{"formula": "Ca6O23Se2Sr9Tl4", "sg": "P21", "xc": "ML-DFT (r2SCAN)", "ion-clamped dielectric constant": 4.27}
{"formula": "AsCdGaS", "sg": "R3m", "xc": "ML-hybrid DFT (HSE06)", "ion-clamped dielectric constant": 7.79}
{"formula": "CaGe2O6Sn", "sg": "Amm2", "xc": "ML-r²SCANh", "ion-clamped dielectric constant": 3.78}
{"formula": "MgN2O2Y2Zn", "sg": "P4/mmm", "xc": "ML-hybrid DFT (HSE06)", "ion-clamped dielectric constant": 5.35}
{"formula": "CrNa2O4Rb", "sg": "I-42m", "xc": "ML-HSE06, on the structure from r²SCAN+U", "ion-clamped dielectric constant": 2.72}
{"formula": "B6Ce3LaNa4S17", "sg": "I212121", "xc": "ML-hybrid DFT (HSE06)", "ion-clamped dielectric constant": 4.36}
{"formula": "Ru3GeO8", "sg": "P2/m", "xc": "ML-r²SCANh", "ion-clamped dielectric constant": 8.8}
{"formula": "AlCa2O6Ta", "sg": "C2/m", "xc": "ML-hybrid DFT (HSE06)", "ion-clamped dielectric constant": 3.84}
{"formula": "N8P4Ru2Sr", "sg": "Imm2", "xc": "ML-hybrid DFT (HSE06)", "ion-clamped dielectric constant": 5.78}
{"formula": "Ag3CsSm2Te5", "sg": "P21", "xc": "ML-hybrid DFT (HSE06)", "ion-clamped dielectric constant": 7.94}
{"formula": "C5H3CdN5O2", "sg": "P21/c", "xc": "ML-PBE0", "ion-clamped dielectric constant": 2.80}
{"formula": "O48Sc11VW12", "sg": "P2/m", "xc": "ML-hybrid DFT (HSE06)", "ion-clamped dielectric constant": 5.36}
{"formula": "Cs2Ge3Si17", "sg": "Cm", "xc": "ML-DFT (r2SCAN)", "ion-clamped dielectric constant": 11.8}
{"formula": "C4Fe3O12Pb", "sg": "C2", "xc": "ML-r²SCAN+U and HSE06", "ion-clamped dielectric constant": 3.32}
{"formula": "Ba2GeO13Sc2Si3", "sg": "P-1", "xc": "ML-hybrid DFT (HSE06)", "ion-clamped dielectric constant": 3.08}
{"formula": "O12P4V", "sg": "P43212", "xc": "ML-r²SCAN+U and HSE06", "ion-clamped dielectric constant": 2.73}
{"formula": "Gd3NbO6", "sg": "Amm2", "xc": "ML-HSE06, on the structure from r²SCAN+U", "ion-clamped dielectric constant": 5.06}
{"formula": "B6Cs9Ge10O30Y3", "sg": "P-3m1", "xc": "ML-DFT (r2SCAN)", "ion-clamped dielectric constant": 3.14}
{"formula": "O", "sg": "P-3m1", "xc": "ML-r²SCAN and r²SCAN+rVV10", "ion-clamped dielectric constant": 2.93}
{"formula": "Ba2MgSr3Te6", "sg": "C2/m", "xc": "ML-hybrid DFT (HSE06)", "ion-clamped dielectric constant": 5.67}
{"formula": "O4V2Zn", "sg": "Fm-3m", "xc": "ML-hybrid DFT (HSE06)", "ion-clamped dielectric constant": 4.57}
{"formula": "BaBrCNO", "sg": "Pnma", "xc": "ML-hybrid DFT (HSE06)", "ion-clamped dielectric constant": 2.94}
{"formula": "Ti2Fe4SnSi", "sg": "P4/mmm", "xc": "ML-DFT (r2SCAN)", "ion-clamped dielectric constant": 25.7}
{"formula": "LiLuF4", "sg": "P4/nbm", "xc": "ML-r²SCAN+U and HSE06", "ion-clamped dielectric constant": 2.22}
{"formula": "CaCd3Te16Zn12", "sg": "I-4m2", "xc": "ML-DFT (r2SCAN)", "electronic contribution to the dielectric constant from r2SCAN": 7.41}
{"formula": "BO7PZn3", "sg": "P-1", "xc": "ML-DFT (r2SCAN)", "electronic contribution to the dielectric constant from r2SCAN": 3.10}
{"formula": "Na2O12SbSi2TiV", "sg": "Cc", "xc": "ML-PBE0", "ion-clamped dielectric constant": 3.19}
{"formula": "BLiO4Si", "sg": "I-4", "xc": "ML-DFT (r2SCAN)", "electronic contribution to the dielectric constant from r2SCAN": 2.60}
{"formula": "La4PSe3Cl3", "sg": "P63mc", "xc": "ML-hybrid DFT (HSE06)", "ion-clamped dielectric constant": 5.87}
{"formula": "CO7P2Si", "sg": "P-1", "xc": "ML-DFT (r2SCAN)", "ion-clamped dielectric constant": 2.53}
{"formula": "BiO6SbZn2", "sg": "R3", "xc": "ML-DFT (r2SCAN)", "ion-clamped dielectric constant": 4.97}
{"formula": "As2Mg2O8Sr", "sg": "R-3", "xc": "ML-DFT (r2SCAN)", "ion-clamped dielectric constant": 2.99}